CaTi2O5 (Pbam, #55), H interstitial (H_i) | ML-DD-RSH-CAM (remark: further charges may be stable) | ε(0/+1) − E_v 4.41 eV
cubic indium germanate, Cl at the O position (ClO) | ML-r²SCAN with HSE06 band edges (remark: further charges may be stable) | ε(0/+1) − E_v 3.13 eV
Cd2Sb2O7 (cadmium pyroantimonate) (P3121, #152), N at the O position (NO) | ML-r²SCAN with HSE06 band edges (remark: further charges may be stable) | ε(0/+1) − E_v 0.87 eV
LiVO3·H2O (P21/m, #11), Cl at the O position (Cl_O) | ML-HSE06 hybrid DFT (remark: further charges may be stable) | ε(0/+1) − E_v 2.54 eV
Sm3Au3Sn4 (I-43d, #220), Au self-interstitial (Au_i) | ML-DD-RSH-CAM (remark: further charges may be stable; 4f levels left out) | ε(0/+1) − E_v 0.58 eV
Ba2TiOF6 (Cc, #9), H interstitial (H_i) | ML-HSE06 hybrid DFT (remark: further charges may be stable) | ε(0/+1) − E_v 4.31 eV
PbSe (lead selenide) (Fm-3m, #225), La at the Pb position (LaPb) | ML-HSE06 hybrid DFT (remark: further charges may be stable) | ε(0/+1) − E_v 0.72 eV
LaGdO3 (lanthanum gadolinium oxide) (Pnma, #62), missing O atom (VO) | ML-r²SCAN with HSE06 band edges (remark: further charges may be stable) | ε(0/+1) − E_v 4.16 eV
ZnSnAsP (Cc, #9), missing Sn atom (VSn) | ML-r²SCAN with HSE06 band edges (remark: further charges may be stable) | ε(0/+1) − E_v 0.16 eV
K2BaZrCu2S12 (C2, #5), W at the Zr position (WZr) | ML-HSE06 hybrid DFT (remark: further charges may be stable) | ε(0/+1) − E_v 0.83 eV
HoCuS2 (Pnma), Ho on Cu's site | ML-HSE06 hybrid DFT (remark: further charges may be stable; 4f levels left out) | ε(0/+1) − E_v 2.37 eV
Be2(CO3)2(CO4) (Cmc21), N on O's site | ML-HSE06 hybrid DFT (remark: further charges may be stable) | ε(0/+1) − E_v 0.70 eV
BaZrS3 (Pnma), Cl on S's site | ML-HSE06 hybrid DFT (remark: further charges may be stable) | ε(0/+1) − E_v 1.79 eV
Y3CuTe5 (Pbam, #55), Zr at the Y position (ZrY) | ML-DD-RSH-CAM (remark: further charges may be stable) | ε(0/+1) − E_v 0.71 eV
YGaS3O12 (C2/c, #15), Zr at the Y position (ZrY) | ML-HSE06 hybrid DFT (remark: further charges may be stable) | ε(0/+1) − E_v 4.47 eV
NbRuSb (F-43m), Te on Sb's site | ML-r²SCAN with HSE06 band edges (remark: further charges may be stable) | ε(0/+1) − E_v 1.00 eV
CaHf2O5 (Cmcm, #63), missing O atom (VO) | ML-HSE06 hybrid DFT (remark: further charges may be stable) | ε(0/+1) − E_v 4.41 eV
Y2ScInAg4O8 (P63, #173), Sr at the Ag position (SrAg) | ML-HSE06 hybrid DFT (remark: further charges may be stable) | ε(0/+1) − E_v 2.48 eV
CaPd2F8 (C2/m, #12), missing F atom (VF) | ML-DD-RSH-CAM (remark: further charges may be stable) | ε(0/+1) − E_v 2.75 eV
AgHg2AlS4 (I-42m, #121), Si at the Al position (SiAl) | ML-HSE06 hybrid DFT (remark: further charges may be stable) | ε(0/+1) − E_v 1.55 eV
Er3CuSnS7 (P63), Cr on Sn's site | ML-r²SCAN with HSE06 band edges (remark: further charges may be stable; 4f levels left out) | ε(0/+1) − E_v 0.49 eV
Cu2CdGeTe2Se2 (C2), Nb on Cd's site | ML-HSE06 hybrid DFT (remark: further charges may be stable) | ε(0/+1) − E_v 0.54 eV
Na4GeO4 (sodium orthogermanate) (P-1, #2), F at the O position (FO) | ML-HSE06 hybrid DFT (remark: further charges may be stable) | ε(0/+1) − E_v 3.69 eV
ordered Hf0.9375Zr0.0625O2 (Im-3m, #229), Zr antisite on the Hf site (ZrHf) | ML-r²SCAN with HSE06 band edges (remark: further charges may be stable) | ε(0/+1) − E_v 0.48 eV
Mg3Se2S (Cc, #9), Er at the Mg position (ErMg) | ML-HSE06 hybrid DFT (remark: further charges may be stable; 4f levels left out) | ε(0/+1) − E_v 3.55 eV
ScGaO3 (Pna21, #33), Si at the Ga position (SiGa) | ML-DD-RSH-CAM (remark: further charges may be stable) | ε(0/+1) − E_v 6.55 eV
Sr2PaP3 (Immm, #71), Pa antisite on the Sr site (PaSr) | ML-HSE06 hybrid DFT (remark: further charges may be stable) | ε(0/+1) − E_v 1.11 eV
In3PO4 (P63), interstitial H | ML-r²SCAN with HSE06 band edges (remark: further charges may be stable) | ε(0/+1) − E_v 0.58 eV
Rb2K2V2O7 (C2/m, #12), Rb self-interstitial (Rb_i) | ML-r²SCAN with HSE06 band edges (remark: further charges may be stable) | ε(0/+1) − E_v 3.94 eV
Te2SO7 (Pmn21), Cl on O's site | ML-r²SCAN+rVV10 with HSE06 band edges (remark: further charges may be stable) | ε(0/+1) − E_v 3.17 eV
GaSiHN2O9 (Pc, #7), C at the N position (CN) | ML-HSE06 hybrid DFT (remark: further charges may be stable) | ε(0/+1) − E_v 0.85 eV
InGeSe (R-3m, #166), F at the Se position (FSe) | ML-HSE06 hybrid DFT (remark: further charges may be stable) | ε(0/+1) − E_v 0.67 eV